# Approximate values from a learned model (not calculations)

ML-r2SCAN+rVV10 run on CdGa6Hg3Te13 (P2/c), at 300 kelvin finished: κL at 100 nm grain size = 0.5 W m⁻¹ K⁻¹